Machine-learning estimates, not calculations

Ni₂Ge(100) on top of YMg(110) by ML-r2SCAN+rVV10 -> work of separation 2.95 J/m²
AuSn₄(001) on top of MgAl₂Se₄(0001) by ML-r2SCAN+rVV10 (remark: this method failed a lab check: work of separation) -> work of separation 0.26 J/m²
InTe(110) on top of NiSb₂(010) by ML-r2SCAN+rVV10 -> work of separation 0.78 J/m²
fcc Co(100) on top of YbIn(110) by ML-r2SCAN+rVV10 -> work of separation 2.58 J/m²
Er(0001) on top of Mo(110) by ML-r2SCAN+rVV10 -> work of separation 3.63 J/m²
LiB₃O₅(100) on top of YCrO₃(100) by ML-r2SCAN+rVV10 -> work of separation 1.99 J/m²
TiSi₂(010) (Cmcm) on top of Pd₃Te₂(010) by ML-r2SCAN+rVV10 -> work of separation 3 J/m²
Ho(0001) on top of Y₄C₅(010) by ML-r2SCAN+rVV10 -> work of separation 2.95 J/m²
Pbcn Rh2S3(100) on I-43m Ca4Al6O13(100) by ML-r2SCAN+rVV10 -> work of separation 0.78 J/m²
Ti₅Si₃(0001) on top of NdGa₂(0001) by ML-r2SCAN+rVV10 -> work of separation 3.3 J/m²
FeNi₃(111) on top of HoRh(111) by ML-r2SCAN+rVV10 -> work of separation 3.54 J/m²
P4/mbm Nb3B2(100) on F-43m GaP(110) by ML-r2SCAN+rVV10 (remark: this method failed a lab check: work of separation) -> work of separation 2.66 J/m²
interface between CuAu(101) and B-terminated YB₂(0001) (aluminium diboride type) by ML-r2SCAN+rVV10 (remark: this method has passed no lab check, and failed one on pairs that react) -> work of separation 3.74 J/m²
Pm-3m MgAu(110) on Fd-3m YIr2(110) by ML-r2SCAN+rVV10 -> work of separation 2.85 J/m²
BaI₂(100) on top of CdO(100) by ML-r2SCAN+rVV10 -> work of separation 0.28 J/m²
Pcca BiGaO3(001) on I-42m NiSi3P4(100) by ML-r2SCAN+rVV10 -> work of separation 1.09 J/m²
Ni₃C(01-12) on top of Au(111) by ML-r2SCAN+rVV10 -> work of separation 3.3 J/m²
P42/mnm CrO2(110) on Fm-3m SrF2(110) by ML-r2SCAN+rVV10 (remark: this method failed a lab check: work of separation) -> work of separation 0.51 J/m²
PdHg(111) on top of TaIr₃(100) by ML-r2SCAN+rVV10 -> work of separation 3.83 J/m²
Mo₅Si₃(110) on top of Si₂CN₄(100) by ML-r2SCAN+rVV10 (remark: this method failed a lab check: work of separation) -> work of separation 2.26 J/m²
interface between Ce(001) and WB(110) (α-MoB type) by ML-r2SCAN+rVV10 (remark: this method has passed no lab check, and failed one on pairs that react) -> work of separation 3.38 J/m²
TiTe₂(0001) on top of NiSb₂(010) by ML-r2SCAN+rVV10 -> work of separation 0.39 J/m²
CaF₂(110) on top of YTaO₄(001) by ML-r2SCAN+rVV10 -> work of separation 1.04 J/m²
Im-3m Nb(110) on P-4m2 Si3Ge(112) [diamond structure (110)] by ML-r2SCAN+rVV10 (remark: this method failed a lab check: work of separation) -> work of separation 3.63 J/m²